Machine-learning estimates, not calculations

ML-r2SCAN+rVV10 predicts that rhombohedral Sb(0001) covered by C15 HfMo2(100) has an interface separation energy of 2.81 J m⁻². ML-r2SCAN+rVV10 predicts that the Ti-terminated Ti2SnC(0001)–AgMg(110) interface (remark: this method has passed no lab check, and failed one on pairs that react) has a work of interfacial separation per unit area of 2.95 J m⁻². ML-r2SCAN+rVV10 gives cubic InAs(100) covered by hexagonal TaB2(10-12) (remark: this method failed a lab check: work of separation) an interface separation energy of 2.61 J m⁻². ML-r2SCAN+rVV10 gives Fm-3m Th(111) on Fm-3m Cu(100) an interface separation energy of 2.99 J m⁻². ML-r2SCAN+rVV10 predicts that L12 VIr3(110) covered by B2 VTc(110) has an interface separation energy of 5.5 J m⁻². ML-r2SCAN+rVV10 gives cubic ScB12(110) covered by cubic ZrB12(110) an interface separation energy of 6.21 J m⁻². ML-r2SCAN+rVV10 gives I4/mcm Ta2Ni(110) on R-3 BiI3(0001) (remark: this method failed a lab check: work of separation) an interface separation energy of 1.54 J m⁻². ML-r2SCAN+rVV10 predicts that tetragonal BaWO4(001) covered by tetragonal TiAl(110) (remark: this method failed a lab check: work of separation) has an interface separation energy of 1.37 J m⁻². ML-r2SCAN+rVV10 predicts that orthorhombic W2C(101) covered by cubic Ti2C(111) has an interface separation energy of 5.14 J m⁻². ML-r2SCAN+rVV10 predicts that hexagonal Pt2Ge(10-11) covered by monoclinic Ta2Se3(10-1) has an interface separation energy of 1.17 J m⁻². ML-r2SCAN+rVV10 predicts that α-V3S(110) covered by monoclinic TaAs2(20-1) has an interface separation energy of 2.69 J m⁻². ML-r2SCAN+rVV10 predicts that xenotime TbPO4(100) covered by AlB2-type YSi2(11-20) (remark: this method failed a lab check: work of separation) has an interface separation energy of 0.69 J m⁻². ML-r2SCAN+rVV10 predicts that tetragonal WSi2(001) covered by tetragonal Sn(110) has an interface separation energy of 1.71 J m⁻². ML-r2SCAN+rVV10 gives the NiSi(011)–Al(111) interface (remark: this method has passed no lab check, and failed one on pairs that react) a work of interfacial separation per unit area of 2.33 J m⁻². ML-r2SCAN+rVV10 gives rhombohedral InSe(0001) covered by rhombohedral TlErS2(0001) an interface separation energy of 0.19 J m⁻². ML-r2SCAN+rVV10 predicts that fcc Co(111) covered by tetragonal VNi3(001) has an interface separation energy of 5.43 J m⁻².